Rough figures, taken from calculations and perturbed at random

approximate HSE06 hybrid DFT gives the (Sr_Hf–Sr_Hf) defect complex in ordered Hf0.5Zr0.5O2 (space group #7) (ordered alloy structure) (remark: Sr_Hf–Sr_Hf(-4) can rearrange into a lower defect) a binding energy E_b for (Sr_Hf-Sr_Hf)[−4] from Sr_Hf[−2] + Sr_Hf[−2] (isolated defects minus complex) of -0.86 eV.
approximate HSE06 hybrid DFT gives the (La_Zr–N_O) defect complex in monoclinic zirconia (remark: the host may rearrange around La_Zr–N_O(+6); La_Zr–N_O(+6) may not be converged; the host may rearrange around La_Zr(+2)) a binding energy E_b for Fermi level at the host's own trapped hole's level (isolated defects minus complex) of 1.01 eV.
approximate HSE06 hybrid DFT predicts that the (Bi_Ge–P_Ge) defect complex in alpha-germanium has a binding energy E_b for Fermi level at the conduction band minimum (isolated defects minus complex) of 0.47 eV.
approximate HSE06 hybrid DFT predicts that N on O's site next to interstitial H in monoclinic HfO2 (space group P21/c) has a binding energy E_b for (N_O-H_i)[−2] from N_O[−1] + H_i[−1] (isolated defects minus complex) of -0.67 eV.
approximate HSE06 hybrid DFT gives the (S_C–Si_C) defect complex in 4H-silicon carbide a binding energy E_b for (S_C-Si_C)[+1] from S_C[+1] + Si_C[0] (isolated defects minus complex) of -0.08 eV.
approximate HSE06 hybrid DFT predicts that the (Al_Ga–v_Ga) defect complex in wurtzite gallium nitride has a binding energy E_b for (Al_Ga-v_Ga)[−2] from Al_Ga[0] + v_Ga[−2] (isolated defects minus complex) of 0.71 eV.
approximate HSE06 hybrid DFT predicts that the (Pt_Si–F_i) defect complex in diamond cubic silicon (space group #227) has a binding energy E_b for (Pt_Si-F_i)[+1] from Pt_Si[0] + F_i[+1] (isolated defects minus complex) of 0.94 eV.
approximate HSE06 hybrid DFT gives the (F_O–Nb_Ti) defect complex in anatase (titanium dioxide) a binding energy E_b for Fermi level at the conduction band minimum (isolated defects minus complex) of 0.1 eV.
approximate HSE06 hybrid DFT predicts that the (Sb_Si–v_Ge) defect complex in zinc-blende Si0.5Ge0.5 (space group #216) (ordered alloy structure) (remark: Sb_Si–v_Ge(-2) can rearrange into a lower defect; Sb_Si–v_Ge can rearrange into a lower defect; v_Ge(-3) can rearrange into a lower defect) has a binding energy E_b for (Sb_Si-v_Ge)[−2] from Sb_Si[+1] + v_Ge[−3] (isolated defects minus complex) of 1.65 eV.
approximate HSE06 hybrid DFT predicts that a vacancy of N next to interstitial H in Si2N2O (space group Cmc21) (remark: v_N–H_i can rearrange into a lower defect; v_N can rearrange into a lower defect) has a binding energy E_b for (v_N-H_i)[−2] from v_N[−1] + H_i[−1] (isolated defects minus complex) of 0.02 eV.
approximate HSE06 hybrid DFT predicts that the (P_Si–S_O) defect complex in quartz (silica) (space group #154) has a binding energy E_b for (P_Si-S_O)[+1] from P_Si[+1] + S_O[0] (isolated defects minus complex) of 0.54 eV.
approximate HSE06 hybrid DFT predicts that the (v_Al–v_O) defect complex in rhombohedral lanthanum aluminate has a binding energy E_b for (v_Al-v_O)[−1] from v_Al[−3] + v_O[+2] (isolated defects minus complex) of 2.29 eV.
approximate HSE06 hybrid DFT gives F on O's site next to Si on Hf's site in HfSiO4 (space group I41/amd) a binding energy E_b for (F_O-Si_Hf)[0] from F_O[+1] + Si_Hf[−1] (isolated defects minus complex) of 2.05 eV.
approximate HSE06 hybrid DFT gives the (v_O–H_i) defect complex in alpha-alumina (space group #167) a binding energy E_b for neutral defects (isolated defects minus complex) of 2.36 eV.
approximate HSE06 hybrid DFT gives the (Cl_S–v_S) defect complex in 2H-molybdenum disulfide (space group #194) a binding energy E_b for (Cl_S-v_S)[0] from Cl_S[+1] + v_S[−1] (isolated defects minus complex) of 0.51 eV.
approximate HSE06 hybrid DFT predicts that the (Be_Ga–Sn_Ga) defect complex in beta-gallium oxide (space group #12) has a binding energy E_b for Fermi level at the conduction band minimum (isolated defects minus complex) of 0.08 eV.
approximate HSE06 hybrid DFT predicts that the (Be_Al–Y_Al) defect complex in w-aluminum nitride has a binding energy E_b for neutral defects (isolated defects minus complex) of -0.26 eV.
approximate HSE06 hybrid DFT predicts that the (v_Zn–H_i) defect complex in InGaZnO4 (IGZO) (space group #10) (ordered alloy structure) (remark: the host may rearrange around v_Zn(0)) has a binding energy E_b for neutral defects (isolated defects minus complex) of 3.68 eV.
approximate HSE06 hybrid DFT predicts that Zn on Ga's site next to a vacancy of Ga in zinc-blende GaP (space group F-43m) (remark: Zn_Ga–v_Ga(0) can rearrange into a lower defect; the host may rearrange around Zn_Ga–v_Ga(0); Zn_Ga–v_Ga can rearrange into a lower defect; v_Ga can rearrange into a lower defect) has a binding energy E_b for (Zn_Ga-v_Ga)[0] from Zn_Ga[−1] + v_Ga[0] + h⁺ (isolated defects minus complex) of 0.71 eV.
approximate HSE06 hybrid DFT gives the (Mg_In–N_O) defect complex in bixbyite indium oxide a binding energy E_b for (Mg_In-N_O)[−1] from Mg_In[−1] + N_O[0] (isolated defects minus complex) of -0.17 eV.
approximate HSE06 hybrid DFT predicts that N on O's site next to interstitial H in rutile GeO2 (space group P42/mnm) has a binding energy E_b for neutral defects (isolated defects minus complex) of 2.98 eV.
approximate HSE06 hybrid DFT gives the (C_B–v_N) defect complex in BN (boron nitride) (space group #216) (remark: C_B–v_N(-2) can rearrange into a lower defect; the host may rearrange around C_B–v_N(-2); C_B–v_N can rearrange into a lower defect; v_N can rearrange into a lower defect) a binding energy E_b for (C_B-v_N)[−2] from C_B[−1] + v_N[−1] (isolated defects minus complex) of 3.06 eV.
approximate HSE06 hybrid DFT gives the (O_P–Se_P) defect complex in zinc-blende indium phosphide a binding energy E_b for Fermi level at the valence band maximum (isolated defects minus complex) of -0.6 eV.
approximate HSE06 hybrid DFT predicts that Na on Cd's site next to P on Te's site in zinc-blende CdTe (space group F-43m) (remark: the host may rearrange around Na_Cd–P_Te(+2); the host may rearrange around P_Te(+1)) has a binding energy E_b for (Na_Cd-P_Te)[+2] from Na_Cd[−1] + P_Te[+1] + 2 h⁺ (isolated defects minus complex) of 1.06 eV.
approximate HSE06 hybrid DFT gives the (P_Si–O_i) defect complex in beta-silicon nitride (remark: the host may rearrange around P_Si–O_i(-3); the host may rearrange around O_i(-2)) a binding energy E_b for (P_Si-O_i)[−3] from P_Si[−1] + O_i[−2] (isolated defects minus complex) of 0.09 eV.
approximate HSE06 hybrid DFT gives As on Ga's site next to Te on As's site in zinc-blende GaAs (space group F-43m) a binding energy E_b for neutral defects (isolated defects minus complex) of 0.29 eV.
approximate HSE06 hybrid DFT predicts that the (Mg_Zn–Na_Zn) defect complex in wurtzite zinc oxide (remark: a level of Na_Zn may be missing) has a binding energy E_b for Fermi level in the middle of the gap (isolated defects minus complex) of -0.08 eV.